# Properties predicted by machine learning for materials that may not exist (not first-principles results)

ZnSi3Te4As8 (P-42c, #112)
functional: ML-G0W0 with spin-orbit coupling
estimated E_gap: 1.42 eV

Nb8GaY7O32 (P1, #1)
functional: ML-DD-r2SCANH with spin-orbit coupling
estimated E_gap: 5.81 eV